Provenance: each value below was estimated by a machine-learned model emulating the named method, and none was calculated or measured. Some random noise has been added.

Density functional theory with estimated r2SCAN puts the work of separation after relaxation for Sr(001)/Ti-ended Ti5Si3(0001) (Mn5Si3 structure) with 8.4 Cl atoms per square nanometre between film and substrate (remark: not checked against measurements) at 0.7 J/m².
In the estimated r2SCAN+rVV10 description of the Be(0001)/MgF2(101) (rutile structure) junction incorporating an amount of C equivalent to 1/2 ML (remark: this method failed a lab check: a work of adhesion's change between two substrates), the relaxed separation work (lower of the values for leaving the impurity on the film or on the substrate) is 1.3 J/m².
We report the estimated r2SCAN+rVV10 work of separation after relaxation for the NiAl(110)-on-K-ended cubic perovskite-type KMgF3(001) interface carrying 0.75 ML of Ti (remark: this method failed a lab check: a work of adhesion's change between two substrates) as about 0.4 J/m2.
Modelling the Na interstitial adjacent to C occupying one F site in fluorite CaF2 with estimated HSE06, one finds that the pair dissociation energy (energy needed to split the neutral pair into isolated neutral defects) is 3.8 eV.
If estimated r2SCAN is used for an interstitial Zr atom in the interfacial region of Au/Si(110) (remark: an idealized interface), the resulting segregation energy (final minus initial energy as the dopant leaves the semiconductor interior for the best interface site) is about -3.8 eV.
In the estimated r2SCAN description of an interface between NbPtSi (relaxed from COD 1522281) and Si(001) containing Mg occupying one Si site (remark: an idealized interface), the dopant segregation energy (positive if the dopant prefers the semiconductor interior to every interface site) is -2.8 eV.
This section concerns the O monovacancy as a nearest neighbour of one Cd atom in place of a host Y atom in bixbyite Y2O3, whose pair binding energy (neutral charge states, negative if unbound) in estimated HSE06 is 4.4 eV.
With estimated r2SCAN+rVV10, the work of separation (relaxed, with the impurity staying on whichever surface gives the lower energy) for the Ag(001)/Nb2O5(111) (B-type pentoxide structure) stack with Cl at 1/2 monolayer coverage between the layers (remark: this method failed a lab check: a work of adhesion's change between two substrates) is 0.3 J/m2.
Note on an interstitial vanadium atom placed at the Ti3Au-on-Si(001) interface (remark: an idealized interface): dopant segregation energy (positive if the dopant prefers the semiconductor interior to every interface site) with estimated r2SCAN is -2.6 eV.
Density functional theory with estimated r2SCAN puts the work of separation after relaxation for Be(0001) on MgF2(101) (rutile structure) with an amount of Cr equivalent to 1/2 ML where the two meet (remark: not checked against measurements) at 0.92 J/m2.
The predicted neutral-state binding energy for a pair of adjacent defects in zinc-blende GaAs comprising an extra Zr atom between lattice sites and the Mn_i defect, using estimated HSE06, is 1.46 eV.
The defect-pair binding energy that estimated HSE06 assigns to Zn at an interstitial site adjacent to Cu substituting for Ce in fluorite CeO2 (remark: all defects neutral) is 4.9 eV.
The short answer is that the estimated r2SCAN work of separation (relaxed, with the impurity staying on whichever surface gives the lower energy) for an interface holding Zr at an areal density of 3.1 nm^-2 between Nb(110) and anti-rutile-type Ti2N(111) (remark: not checked against measurements) is about 2.64 J/m².
What does estimated HSE06 give for the defect-pair binding energy (all species neutral, positive for attraction) of substitutional As on the Si site and one Cr atom in an interstitial position in adjacent positions in the silicon lattice? about 0.2 eV.
Estimated HSE06 predicts the pairing energy (isolated neutral defects minus neutral pair, positive if bound) for BN (P63/mmc) with the Sc_i defect sitting right next to interstitial Ti to be 1.9 eV.
The estimated r2SCAN relaxed interfacial work of separation for a film of Au(111) on B-ended ReB2(0001) (rhenium diboride structure) with 3.9 atoms of C per square nanometre at the interface (remark: not checked against measurements) is about 0.4 J/m².
